Estimated by a model fitted to DFT

film of R3̄m Bi(011̄2) on Pnna SnWO₄(010) by ML-r2SCAN+rVV10 (remark: this method failed a lab check: work of separation) -> interfacial work of separation 0.27 J/m^2
Fm-3m NiSi2(110) on R-3m PdCoO2(01-12) by ML-r2SCAN+rVV10 -> interfacial work of separation 2.07 J/m^2
film of P6₃/mmc Tl(101̄1) on P6₂22 NbGe₂(101̄0) by ML-r2SCAN+rVV10 -> interfacial work of separation 1.44 J/m^2
Pd(111)/MoO₂(010) (tugarinovite type) stack by ML-r2SCAN+rVV10 (remark: this method has passed no lab check, and failed one on pairs that react) -> interfacial work of separation 1.31 J/m^2
film of Fm3̄m ZrO₂(110) on R3̄ ZnTiO₃(101̄4) by ML-r2SCAN+rVV10 -> interfacial work of separation 1.97 J/m^2
film of P6₃/mmc ScTe(101̄0) on I4₁/amd Sn(110) by ML-r2SCAN+rVV10 -> interfacial work of separation 0.66 J/m^2
film of I4/mmm TiH₂(101) on P4₂/mnm MnO₂(101) by ML-r2SCAN+rVV10 (remark: this method failed a lab check: work of separation) -> interfacial work of separation 2.89 J/m^2
film of Fd3̄m LaMg₂(111) on P6₃mc ZnO(101̄0) by ML-r2SCAN+rVV10 (remark: this method failed a lab check: work of separation) -> interfacial work of separation 2.37 J/m^2
Sc(0001)/ZrC(001) (rock salt type) stack by ML-r2SCAN+rVV10 (remark: this method has passed no lab check, and failed one on pairs that react) -> interfacial work of separation 2.85 J/m^2
film of Pm3̄m BaNbO₃(100) on I4₁/amd Mg₂NF(001) by ML-r2SCAN+rVV10 (remark: this method failed a lab check: work of separation) -> interfacial work of separation 3.08 J/m^2
film of Fd3̄m MgAl₂O₄(100) on P4/nmm LiOH(001) by ML-r2SCAN+rVV10 -> interfacial work of separation 0.35 J/m^2
film of P6/mmm TaB₂(101̄1) on Pmmn CuTe(001) by ML-r2SCAN+rVV10 -> interfacial work of separation 0.59 J/m^2
P6/mmm YSi2(10-10) on Pn-3m Ag2O(110) by ML-r2SCAN+rVV10 (remark: this method failed a lab check: work of separation) -> interfacial work of separation 2.54 J/m^2
film of Pmn2₁ Cu₂HgSiSe₄(010) on Fd3̄m Si(111) by ML-r2SCAN+rVV10 -> interfacial work of separation 1.39 J/m^2
Ni(111)/CaTiO₃(100) (orthorhombic perovskite type) stack by ML-r2SCAN+rVV10 (remark: this method failed a lab check: a work of adhesion's change between two substrates) -> interfacial work of separation 1.25 J/m^2
CuPd(110)/SrO(001) (rock salt type) stack by ML-r2SCAN+rVV10 (remark: this method failed a lab check: a work of adhesion's change between two substrates) -> interfacial work of separation 1.12 J/m^2
P63/mmc MnBi(10-10) on P-3m1 BaMg2Bi2(0001) by ML-r2SCAN+rVV10 (remark: this method failed a lab check: work of separation) -> interfacial work of separation 0.64 J/m^2
Pm-3m SrHg(100) on Ibam SiS2(100) by ML-r2SCAN+rVV10 (remark: this method failed a lab check: work of separation) -> interfacial work of separation 0.37 J/m^2
film of F4̄3m TbNiSb(110) on Pnma MgB₄(101) by ML-r2SCAN+rVV10 -> interfacial work of separation 2.06 J/m^2
film of Pm3̄m LiTl(100) on P4/nmm HfSiS(001) by ML-r2SCAN+rVV10 -> interfacial work of separation 1.08 J/m^2
Be(0001) on LaAlO3(11−20) (rhombohedral perovskite structure) by ML-r2SCAN+rVV10 (remark: this method failed a lab check: a work of adhesion's change between two substrates) -> interfacial work of separation 1.26 J/m^2
P21/c Ag2SiS3(001) on P4/nmm PrOI(001) by ML-r2SCAN+rVV10 -> interfacial work of separation 0.23 J/m^2
film of Pm3̄m TiIr₃(111) on Fm3̄m Na₂Se(111) by ML-r2SCAN+rVV10 (remark: this method failed a lab check: work of separation) -> interfacial work of separation 0.8 J/m^2
film of P3̄m1 Ta₂C(0001) on P6₃mc CdS(101̄0) by ML-r2SCAN+rVV10 (remark: this method failed a lab check: work of separation) -> interfacial work of separation 2.26 J/m^2
film of P6₃/mmc Zr(101̄0) on P6̄m2 TaN(112̄0) by ML-r2SCAN+rVV10 -> interfacial work of separation 4.96 J/m^2
film of Pm3̄m Sc₃InN(110) on P6₃/mmc RhTe(101̄0) by ML-r2SCAN+rVV10 -> interfacial work of separation 2.19 J/m^2
film of Fm3̄m Cu(110) on Fm3̄m HfC(100) by ML-r2SCAN+rVV10 -> interfacial work of separation 2.45 J/m^2
Au(111)/Sc-terminated ScB₂(112̄1) (aluminium diboride type) stack by ML-r2SCAN+rVV10 (remark: this method has passed no lab check, and failed one on pairs that react) -> interfacial work of separation 2.71 J/m^2
film of F4̄3m NiMnSb(100) on P2₁/m HfSe₃(001) by ML-r2SCAN+rVV10 (remark: this method failed a lab check: work of separation) -> interfacial work of separation 1.38 J/m^2
Cmce Ga(111) on R-3m CaCN2(01-12) by ML-r2SCAN+rVV10 (remark: this method failed a lab check: work of separation) -> interfacial work of separation 0.61 J/m^2
film of Fm3̄m Pt(111) on Pm3̄m Ni₃Si(100) by ML-r2SCAN+rVV10 -> interfacial work of separation 4.92 J/m^2
film of Fd3̄m Si(110) on Pbca ZnSb(100) by ML-r2SCAN+rVV10 -> interfacial work of separation 1.5 J/m^2